ML estimates for materials that may not exist (not first-principles results)

Q: What does ML-HSE06 with spin–orbit coupling give for the GaSb/MgSeTe (Te fraction 0.375) heterojunction, (001) orientation, at the in-plane lattice constant of InSb (remark: this method failed a lab check)?
A: The band offset VBM(first layer) − VBM(second layer) is 1.6 eV.

Q: What does ML-r²SCAN give for the CoTlO<sub>2</sub> (010) surface (space group Cmc2<sub>1</sub>)?
A: The IP is 4.5 eV.

Task: estimate the ML model of a dielectric-dependent hybrid with spin–orbit coupling result for the Ba<sub>0.5</sub>Sr<sub>0.5</sub>TiO<sub>3</sub>/NaSbO<sub>3</sub> heterojunction, (001) orientation, at the in-plane lattice constant of K<sub>0.5</sub>Ag<sub>0.5</sub>TaO<sub>3</sub> (remark: this method failed a lab check).
Answer: band offset CBM(second layer) − CBM(first layer) -1.3 eV

Task: estimate the ML-PBEsol with spin–orbit coupling result for HfSi<sub>2</sub>N<sub>3</sub> (space group Immm).
Answer: room-temperature resistivity 22 micro-ohm cm

Task: estimate the ML model of a dielectric-dependent hybrid with spin–orbit coupling result for PbZr0.5Ti0.5O3/LaScO3 on YInO3(001) (remark: this method failed a lab check).
Answer: band offset CBM(second layer) − CBM(first layer) 2.1 eV

Task: estimate the ML-r²SCAN+rVV10 result for C<sub>15</sub>H<sub>18</sub>NOP (space group P2<sub>1</sub>).
Answer: electron band mass 6 mₑ

Q: What does ML-r²SCAN+rVV10 give for GaSm<sub>3</sub>O<sub>6</sub> (space group Cmc2<sub>1</sub>) (remark: 4f levels left out)?
A: The predicted bandgap is 4.3 eV.

Q: What does ML-r²SCAN+rVV10 give for CuCaSrSb<sub>2</sub> (space group Cmc2<sub>1</sub>) (remark: without LO-TO splitting)?
A: The highest phonon wavenumber at q = 0 (without LO–TO splitting) is 218 cm⁻¹.

Task: estimate the ML-HSE06 result for InTl<sub>4</sub>I<sub>5</sub> (space group I4).
Answer: predicted bandgap 2.4 eV

Task: estimate the ML-r²SCAN result for the ZrO<sub>2</sub>–crystalline HfZrN<sub>2</sub> interface (remark: a learned potential made the glass; this method failed a lab check).
Answer: gate electrode EWF 3.6 eV

Task: estimate the ML-r²SCAN result for crystalline Hf3TaN4 on amorphous HfO2 (remark: a learned potential made the glass; this method failed a lab check).
Answer: gate electrode EWF 4.4 eV

Q: What does ML-r²SCAN+rVV10 give for a film of Sb(0001) on Sr-terminated SrZrO<sub>3</sub>(101) (remark: this method failed a lab check)?
A: The interface separation energy is 0.4 J m⁻².

Task: estimate the ML-r²SCAN, from the Fermi surface result for W<sub>2</sub>Bi<sub>4</sub>Nb<sub>2</sub>Sr (space group P2<sub>1</sub>/m).
Answer: ⟨ħω_p⟩ 2.9 eV

Task: estimate the ML-r²SCAN+rVV10 result for Sb(0001)/1L InSe.
Answer: unrelaxed work of adhesion 0.2 J m⁻²

Q: What does ML-r²SCAN give for the Sc<sub>2</sub>GeO<sub>5</sub> (001) surface (space group Amm2)?
A: The IP is 6.6 eV.

Task: estimate the ML-r²SCAN result for TiPmSbO<sub>6</sub> (space group P312).
Answer: total (electronic + ionic) dielectric constant 20

Q: What does ML-r²SCAN give for the Tl<sub>2</sub>GeTe<sub>2</sub>O (20-1) surface (space group C2/m)?
A: The surface energy σ is 0.1 J m⁻².

Q: What does ML-LDA give for a neutral missing O atom (v<sub>O</sub>) in Sn<sub>5</sub>O<sub>25</sub>P<sub>6</sub> (space group R-3) (O-rich)?
A: The formation energy is 3.8 eV.

Task: estimate the ML-r²SCAN+rVV10 with HSE06 band edges result for the Fm-3m CaTe(100)/Pm-3m SrPdSe<sub>3</sub>(110) interface, lattice match 2.
Answer: band offset VBM(film) − VBM(substrate) 0.1 eV

Task: estimate the ML-r²SCAN result for Tb<sub>2</sub>O<sub>3</sub> (space group C2/c).
Answer: heat of formation -3.8 eV atom⁻¹

Q: What does ML-r²SCAN+rVV10 give for 2L-Bi<sub>2</sub>SeS<sub>2</sub> (remark: this method failed a lab check)?
A: The separation energy per unit area is 0.27 J m⁻².

Task: estimate the ML-r²SCAN with HSE06 band edges result for the TaSn<sub>2</sub>/c-BN(110) contact (remark: this method failed a lab check).
Answer: Schottky barrier Φ<sub>n</sub> 2.7 eV

Task: estimate the ML-PBEsol result for MgLuCaLiSe<sub>4</sub> (space group P2/m).
Answer: G-modulus 34 GPa

Task: estimate the ML-r²SCAN+rVV10 result for C<sub>10</sub>H<sub>5</sub>ClO<sub>3</sub> (space group P-1).
Answer: electron band mass 6 mₑ

Q: What does ML-r²SCAN+rVV10 give for a-(MgO)<sub>0.765</sub>(Al<sub>2</sub>O<sub>3</sub>)<sub>0.235</sub> (remark: a learned potential made the glass)?
A: The ΔE<sub>form</sub> is -3.0 eV atom⁻¹.

Q: What does ML-r²SCAN give for a neutral missing O atom (v<sub>O</sub>) in Re<sub>3</sub>Ba<sub>5</sub>O<sub>15</sub>I (space group P6<sub>3</sub>cm) (O-rich)?
A: The formation energy is 3.3 eV.

Task: estimate the ML-HSE06 with spin–orbit coupling result for the AlGaAs (Al fraction 0.5)/In<sub>0.3125</sub>Al<sub>0.1875</sub>Ga<sub>0.5</sub>P heterojunction, (110) orientation, at the in-plane lattice constant of Si<sub>0.25</sub>Ge<sub>0.75</sub> (remark: this method failed a lab check).
Answer: band offset VBM(first layer) − VBM(second layer) 0.3 eV

Q: What does ML-r²SCAN give for Fe<sub>82</sub>Si<sub>10</sub>B<sub>8</sub> amorphous alloy (at.%) (remark: a learned potential made the glass; the modulus is about 15% above a fully relaxed glass's)?
A: The E is 156 GPa.

Q: What does ML-r²SCAN give for a-Ba<sub>18</sub>Si<sub>14</sub>Se<sub>68</sub> (at.%) (remark: a learned potential made the glass)?
A: The ε<sub>s</sub> is 11.

Q: What does ML-HSE06 give for MnZn<sub>5</sub>O<sub>6</sub> (space group C2/m)?
A: The high-frequency dielectric constant is 4.3.

Q: What does ML-r²SCAN give for GaHf2TaO8 (space group Imm2)?
A: The B<sub>0</sub> is 223 GPa.

Q: What does ML-r²SCAN give for barite-type BeSrF<sub>4</sub>?
A: The electron band mass is 0.6 mₑ.